Estimates for ideal, clean interfaces

| Formula | Method | Remark | Work of separation [J/m²] |
|---|---|---|---|
| Ca(111)/Sr-terminated SrVO3(001) (cubic perovskite structure) interface | surrogate r2SCAN+rVV10 | this method has passed no lab check, and failed one on pairs that react | 0.8 |
| Ca(001)/KBr(110) (rock salt structure) interface | surrogate r2SCAN+rVV10 | this method failed a lab check: a work of adhesion's change between two substrates | 0.4 |
| WS2(0001)/MgSiN2(010) stack | surrogate r2SCAN+rVV10 | - | 0.3 |
| ZrNi3(0001)/Pt5Se4(001) stack | surrogate r2SCAN+rVV10 | - | 2.6 |
| FeAs2(101)/Sr3Sn2O7(100) stack | surrogate r2SCAN+rVV10 | - | 0.9 |
| Al(100)/CuAu(001) stack | surrogate r2SCAN+rVV10 | - | 3.7 |
| P-3m1 Ag2BaS2(0001) on Fm-3m CeO2(111) | surrogate r2SCAN+rVV10 | - | 0.6 |
| Au(100)/Na3As(10-10) stack | surrogate r2SCAN+rVV10 | this method failed a lab check: work of separation | 1.2 |